{"formula": "In0.3125Ga0.6875As0.75Sb0.25/In0.125Al0.875As0.6875Sb0.3125 grown on InP(001)", "xc": "ML-HSE06 + SOC", "remark": "this method failed a lab check", "conduction band step from In0.3125Ga0.6875As0.75Sb0.25 to In0.125Al0.875As0.6875Sb0.3125 [eV]": 0.7}
{"formula": "Ge/GaAs0.375P0.625 on Si0.25Ge0.75(001)", "xc": "ML-HSE06 + SOC", "remark": "this method failed a lab check", "conduction band step from Ge to GaAs0.375P0.625 [eV]": 0.1}
{"formula": "In0.0625Al0.4375Ga0.5P/GaAs1−xPx (x = 0.3125) grown on GaP(001)", "xc": "ML-HSE06 + SOC", "remark": "this method failed a lab check", "conduction band step from In0.0625Al0.4375Ga0.5P to GaAs0.6875P0.3125 [eV]": 0.3}
{"formula": "In0.3125Ga0.6875As0.0625Sb0.9375/In0.625Ga0.375As0.5625Sb0.4375 grown on GaSb(001)", "xc": "ML-HSE06 + SOC", "remark": "this method failed a lab check", "conduction band step from In0.3125Ga0.6875As0.0625Sb0.9375 to In0.625Ga0.375As0.5625Sb0.4375 [eV]": -0.4}
{"formula": "In0.625Al0.375As0.8125P0.1875/In0.3125Al0.5Ga0.1875As grown on InP(001)", "xc": "ML-HSE06 + SOC", "remark": "this method failed a lab check", "conduction band step from In0.625Al0.375As0.8125P0.1875 to In0.3125Al0.5Ga0.1875As [eV]": 0.1}
{"formula": "In0.3125Ga0.6875Sb/InAs0.3125P0.6875 on In0.125Ga0.875Sb(110)", "xc": "ML-HSE06 + SOC", "remark": "this method failed a lab check", "conduction band step from In0.3125Ga0.6875Sb to InAs0.3125P0.6875 [eV]": -0.7}
{"formula": "HgxCd1−xS (x = 0.6875)/In0.875Ga0.125As0.25P0.75 grown on GaAs(001)", "xc": "ML-HSE06 + SOC", "remark": "this method failed a lab check", "conduction band step from Hg0.6875Cd0.3125S to In0.875Ga0.125As0.25P0.75 [eV]": 0.9}
{"formula": "In0.375Ga0.625As0.5625Sb0.4375/InxGa1−xSb (x = 0.125) grown on GaAs(001)", "xc": "ML-HSE06 + SOC", "remark": "this method failed a lab check", "conduction band step from In0.375Ga0.625As0.5625Sb0.4375 to In0.125Ga0.875Sb [eV]": 0.2}